## hafnium lanthanum silicon oxide glass (La/(Hf+La+Si) = 0.16, Si/(Hf+La+Si) = 0.09)
ML-r2SCAN+rVV10 results
remark: a learned potential made the glass
E_form: -3.69 eV/atom

## Pt3Sn(111) on Al-ended LiAlO2(101) (γ-LiAlO2 structure)
ML-r2SCAN+rVV10 with HSE06 band edges results
Schottky barrier Φ_n: 3.66 eV

## P63/mmc Ti(10-11) on I-42m Zr3GeO8(001)
ML-r2SCAN+rVV10 results
remark: this method failed a lab check
work per unit area to separate the interface into two free surfaces: 4.16 J m-2

## rhombohedral ordered LiTa0.25Nb0.75O3 (space group R3, No. 146), Ti replacing Ta
ML-hybrid DFT (HSE06) results
remark: further charges may be stable
ε(0/1-) − E_v: 1.14 eV